Machine-learning estimates, not calculations

With estimated r2SCAN+rVV10, we obtain for the Ta(110)/In4Te3(010) interface (remark: this method failed a lab check: work of separation) a work of separation of 1.2 J/m².

Calculations on the Ba2PdF6(100)/ZnRh2O4(100) interface with estimated r2SCAN+rVV10 yield a work of separation of 1.7 J/m².

Calculations on the Nb3Sn(100)/In2O3(100) interface with estimated r2SCAN+rVV10 (remark: this method failed a lab check: work of separation) yield a work of separation of 3.6 J/m².

Calculations on the Nb(100)/CaGeN2(001) interface with estimated r2SCAN+rVV10 (remark: this method failed a lab check: work of separation) yield a work of separation of 3.3 J/m².

Calculations on Pnma PdSi(111) on P63/mmc GaSe(0001) with estimated r2SCAN+rVV10 (remark: this method failed a lab check: work of separation) yield a work of separation of 0.6 J/m².

With estimated r2SCAN+rVV10, we obtain for Fm-3m AcH2(111) on P41212 SiO2(001) (remark: this method failed a lab check: work of separation) a work of separation of 2.3 J/m².

Calculations on the HfC(100)/Bi12GeO20(100) interface with estimated r2SCAN+rVV10 (remark: this method failed a lab check: work of separation) yield a work of separation of 1.7 J/m².

With estimated r2SCAN+rVV10, we obtain for the VNi3(001)/Rh(111) interface a work of separation of 5.7 J/m².

Calculations on I4/mmm NbPd3(001) on P-43m Cu3TaSe4(100) with estimated r2SCAN+rVV10 (remark: this method failed a lab check: work of separation) yield a work of separation of 1.8 J/m².

Calculations on the Hf2Si(001)/TaIr3(111) interface with estimated r2SCAN+rVV10 yield a work of separation of 5.1 J/m².

Calculations on the ZrB2(0001)/NaCl(110) interface with estimated r2SCAN+rVV10 (remark: this method failed a lab check: work of separation) yield a work of separation of 0.9 J/m².

Calculations on I4/mmm Ba4As2O(001) on Pnna GeAsSe(001) with estimated r2SCAN+rVV10 yield a work of separation of 0.6 J/m².

Calculations on the ScB12(111)/Pt(100) interface with estimated r2SCAN+rVV10 yield a work of separation of 5.3 J/m².

With estimated r2SCAN+rVV10, we obtain for the Nb2GaC(0001)/HfS2(0001) interface (remark: this method failed a lab check: work of separation) a work of separation of 2.2 J/m².

With estimated r2SCAN+rVV10, we obtain for the YPt2(110)/GdTaO4(001) interface (remark: this method failed a lab check: work of separation) a work of separation of 1.8 J/m².

With estimated r2SCAN+rVV10, we obtain for the Ge(110)/SrAgP(10-10) interface a work of separation of 1.2 J/m².